Formula & Space group & System & Method & Remark & Result \\
\hline
orthorhombic Ti2MnPb7O12 & Cmm2 & O_i defect, in the growth environment that most promotes this defect & ML-r2SCAN with HSE06 band edges & further charges may be stable & formation energy with Fermi level in mid gap 0.9 eV \\
cubic MnPt(CN)6 & Fm-3m & - & ML-DFT (r2SCAN) & - & hole mass 5 m_e \\
monoclinic CuMg9O10 & P21 & - & ML-r2SCAN+U and HSE06 & - & electronic permittivity 3.1 \\
monoclinic Sc2GaAu & P21/m & - & ML-DFT (r2SCAN) & - & plasma frequency 2.6 eV \\
Ga(010) on top of Al-terminated Ti2AlN(0001) & - & - & ML-r2SCAN+rVV10 & this method failed a lab check & work of separation 2.1 J/m² \\
SiC(110) [F-43m] covered by Li(110) & - & - & ML-r2SCAN+rVV10 with HSE06 band edges & this method failed a lab check & electron barrier 0.6 eV \\
tetragonal Na2GaH5 & I41/amd & T = 300 K & ML-r2SCAN+rVV10 & - & isotopically pure lattice thermal conductivity 1.7 W/(m K) \\
BaY2SrO5 & Pnma & (011) surface, from the bulk band edges & ML-DFT (r2SCAN) & - & ionization potential 4.2 eV \\